Surrogate-model predictions

ML-predicted r²SCAN run on elemental silicon [Fd-3m], Si-vacancy-assisted migration of Si-site Nb, diamond-cubic, 1+ charge state finished: migration barrier = 1.91 eV
ML-r²SCAN run on platinum [Fm-3m], Pt-vacancy-assisted migration of Pt-site B, fcc finished: migration barrier = 0.95 eV
ML-predicted HSE06 run on HfO2 [Pca21], Sr on Hf's site next to interstitial Ni finished: binding energy ((Sr_Hf-Ni_i)⁺³ formed from Sr_Hf⁰ + Ni_i⁺³, energy cost of separating the pair) = 0.97 eV
estimated HSE06 run on indium gallium zinc oxide [P2/m], Ca-for-Ga substitution next to a Ga-site vacancy, ordered alloy finished: binding energy ((Ca_Ga-V_Ga)⁰ formed from Ca_Ga⁰ + V_Ga⁰, energy cost of separating the pair) = 1.61 eV
ML-HSE06 run on wurtzite aluminium nitride, S-for-N substitution next to an interstitial Fe atom finished: binding energy ((S_N-Fe_i)⁺² formed from S_N⁺¹ + Fe_i⁺¹, energy cost of separating the pair) = -0.69 eV
estimated r²SCAN run on aluminum(III) oxide [R-3c], migration of the Zr interstitial, corundum, neutral charge state finished: migration barrier = 2.29 eV
ML-HSE06 run on rutile SnO2 [P42/mnm], N on O's site next to W on Sn's site (remark: shallow levels aren't counted) finished: (+5/+2) thermodynamic transition level above the valence band edge = 0.21 eV
estimated HSE06 run on boron monoarsenide [F-43m], migration of the Ge interstitial, zinc-blende, 2+ charge state finished: migration barrier = 1.88 eV